# Surrogate-model predictions for known or invented materials

formula	theory	interfacial energy [J m-2]
CaAl2 on BAs(001)	ML-r²SCAN	0.0